At the ML-r2SCAN with hybrid band edges level, a film of Hf0.5Y0.5O1.07N0.46 on monolayer tungsten diselenide (remark: a learned potential made the glass; this method failed a lab check) shows an electron barrier of 2.19 eV. At the ML-r2SCAN with hybrid band edges level, a film of Al0.7Ca0.3O1.35 on 4H-SiC (remark: a learned potential made the glass; this method failed a lab check) shows an electron barrier of 0.78 eV. According to ML-r2SCAN with hybrid band edges, a film of Y0.6Hf0.4O1.7 on silicon (remark: a learned potential made the glass; this method failed a lab check) has an electron barrier of 1.64 eV. At the ML-r2SCAN with hybrid band edges level, a film of Si0.8Be0.2O1.54N0.17 on gallium nitride (remark: a learned potential made the glass; this method failed a lab check) shows an electron barrier of 3.89 eV. At the ML-r2SCAN with hybrid band edges level, a film of In0.9Al0.1O1.5 on gallium nitride (remark: a learned potential made the glass; this method failed a lab check) shows an electron barrier of -1.43 eV. According to ML-r2SCAN with hybrid band edges, amorphous Ti0.6Ga0.4O1.8 on 4H-SiC (remark: a learned potential made the glass; this method failed a lab check) has an electron barrier of -0.07 eV. According to ML-r2SCAN with hybrid band edges, amorphous Sc0.7Zr0.3O1.65 on monolayer WS2 (remark: a learned potential made the glass; this method failed a lab check) has an electron barrier of 2.10 eV. At the ML-r2SCAN with hybrid band edges level, a film of Si0.6Mg0.4O1.6 on gallium nitride (remark: a learned potential made the glass; this method failed a lab check) shows an electron barrier of 3.32 eV.